Estimates, from a fitted model

Columns: ML-estimated band gap [eV]; ML-estimated volume per atom [Å³]; ML-estimated bulk modulus K [GPa]; ML-estimated high-frequency dielectric constant; ML-estimated Debye temperature [K]
NdCs$_{2}$Na$_{4}$Sb$_{3}$ 0.91, 34.8, 21.6, 7.3, 176
Sr$_{2}$CoGaO$_{5}$ 1.96, 13.59, 115, 4.0, 395
YbPtO$_{3}$F 2.73, 12.12, 142, 4.8, 313
K0.2H0.8PN2 5.84, 10.61, 69, 3.5, 617
Rb$_{9}$Mn$_{2}$Sn$_{3}$Cl$_{25}$ 3.56, 28.4, 15.9, 2.8, 170
Cs$_{2}$VNaS$_{4}$ 2.20, 31.7, 18.3, 4.0, 167
Zn$_{0.74}$Cu$_{0.26}$O 2.38, 11.57, 130, 4.4, 385
Sr2B6H4O13 6.71, 9.55, 57, 2.7, 463
Rb$_{6}$Tb$_{4}$Dy$_{4}$S$_{15}$ 3.41, 27.2, 46.4, 4.6, 260
Y$_{3}$BrSe$_{1.95}$S$_{0.05}$O$_{11}$ 4.62, 14.62, 96, 3.3, 378
La(InSe$_{2}$)$_{3}$ 1.06, 26.4, 49.6, 9, 207
BaZrS$_{0.58}$Se$_{2.42}$ 1.37, 27.2, 60, 9, 230
EuAg$_{2}$SiS$_{4}$ 2.27, 21.8, 51, 5.9, 217
KNb$_{0.48}$Ta$_{0.52}$O$_{3}$ 3.23, 12.81, 169, 4.9, 510
Bi$_{2}$Te$_{2.02}$Se$_{0.98}$ 0.25, 32.4, 38.6, 26, 166
Cs2Al2I6 3.41, 43.7, 10.5, 3.8, 96.0